ML estimates for real and hypothetical materials:

With ML-r²SCAN+rVV10, we obtain for the rock-salt LiF(100)/trigonal Si3N4(10-10) interface (remark: this method failed a lab check) a work of separation of 1.3 J/m^2.
Calculations on the rhombohedral BaTiO3(11-20)/β-TeO3(01-12) interface with ML-r²SCAN+rVV10 (remark: this method failed a lab check) yield a work of separation of 2.0 J/m^2.